# Learned estimates of DFT results for known or invented materials (not simulated directly)

## ML MoSi₂N₄/IrO₂(110)
ML-r²SCAN+rVV10 with HSE06 band edges results
remark: this method failed a lab check
n-type barrier height: 1.63 eV

## BaGeAs in P4/nmm
ML-r2SCAN meta-GGA results
free-carrier plasma frequency: 3.73 eV

## Zr in P6₃/mmc, dilute Ti solute
ML-r2SCAN meta-GGA results
dissolution energy from the elemental solute: 0.26 eV

## Rb₂CaAs in R3m
ML-r2SCAN meta-GGA results
shear modulus: 3.60 GPa

## ML WSSe (S side down)/TiC(100)
ML-r²SCAN+rVV10 results
unrelaxed interfacial cleavage energy: 0.43 J m-2

## a-SiO₁.₃₆N₀.₄₃
ML-r2SCAN meta-GGA results
remark: a learned potential made the glass
static relative permittivity ε_r: 4.82

## GeTeSe in Cm
ML-r²SCAN+rVV10 results
average LTC at 300 K excluding isotope scattering, from r2SCAN Boltzmann transport calculations: 1.27 W/m·K

## LiCd4As2I3 in Pna21, (013) surface
ML-r2SCAN meta-GGA results
E_surf: 0.22 J m-2

## Bi₃Te₄O₁₀Cl₅ in C2/m
ML-r²SCAN+rVV10 results
hole effective mass m_h*: 2.30 m_e

## NaCa₂Cl₅ in P1̄
ML-r²SCAN+rVV10 results
E_f: -2.60 eV/atom

## Sn₃Dy₁₄Se₂₄ in C2
ML-HSE06 hybrid DFT results
remark: 4f levels left out
predicted E_g: 1.70 eV

## P42/nmc ZrO2(101) on Pnma Ca2Si(001)
ML-r²SCAN+rVV10 with HSE06 band edges results
VBO (ZrO₂ − Ca₂Si): -4.68 eV